Surrogate-model predictions

## 4H-carborundum in P6₃mc, #186, diffusion of the Y_Si-V_Si complex, q = -2
ML-predicted r2SCAN results
migration barrier: 3.82 eV

## monoclinic indium gallium zinc oxide in P2/m, #10, complex formed by substitutional boron on the gallium site and a gallium-site vacancy (B_Ga–V_Ga), atomically ordered alloy
ML-HSE06 results
remark: shallow levels aren't counted
E(0/1+) - E_VBM: 0.7 eV